Estimates, from a fitted model

# ML-estimated bandgap [electron-volts]; ML-estimated thermal conductivity [W/(cm K)]; ML-estimated Debye θ [K]
Pb0.7Ca0.3Al2S4, 2.85 0.010 275
Tl0.99Na0.01BiTe2, 0.10 0.009 155
Pd0.43Ni0.57TiO3, 2.11 0.037 524
Na4BaSi2Se6, 2.93 0.0077 211
TbMn3Zn10AsO13, 2.59 0.042 395
Br8Ta3, 0.72 0.014 149
ordered AlSb0.5As0.5, 1.69 0.23 335
Er2GeO5, 5.50 0.036 381
MgPtB2O6, 3.07 0.12 592
NiAg2GeS4, 1.49 0.0061 228
In0.14Ga0.86Bi0.0318As0.9682, 0.96 0.071 309
LiCoPO3.8Ga0.2, 3.91 0.030 547
Hg0.59Ga0.7P0.41S0.3, 1.39 0.016 208
Cs2HfI0.15Br5.85, 3.95 0.0049 122
CsAlSn2Se6, 2.11 0.0053 165
CoLi6S4, 2.46 0.029 446
Re1.2Ir0.8Cl5O4, 1.53 0.018 150
Cu0.1Ag4.9Pb2O6, 1.12 0.012 183
Hf0.4Sn0.6Se2, 0.99 0.029 188
In2CuAgS4, 1.54 0.021 238
Bi3AsSe7, 0.74 0.0054 166
Ga2CuO4, 2.66 0.062 517
Rb0.95Cu0.05HgSbSe3, 1.61 0.0039 134
Ca2NCl, 3.05 0.048 437